Machine-learning estimates for possibly hypothetical materials (not calculations)

Formula  Symmetry  System  Functional  VBM depth below vacuum [eV]
CsRbKAuPb3Sn  Pc, no. 7  (103) surface, from the bulk band edges  ML-r2SCAN  2.71
BeSiAs2  I41/amd, no. 141  (101) surface, from the bulk band edges  ML-HSE06  5.05
BaLaSbO5  Pnma, no. 62  (101) surface, from the bulk band edges  ML-HSE06  5.90
AlAsO4  I41/a, no. 88  (211) surface, from the bulk band edges  ML-HSE06  9.51
Ba3AlP3  Cmce, no. 64  (131) surface, from the bulk band edges  ML-r2SCAN  2.87
KLiTiS3  P-4  (112) surface, from the bulk band edges  ML-HSE06  6.18
SrYCuSe3  Cmcm, no. 63  (110) surface, from the bulk band edges  ML-r2SCAN  5.02
tetragonal tungsten bronze Ba3ZrNb4O15  -  (111) surface, from the bulk band edges  ML-HSE06  6.62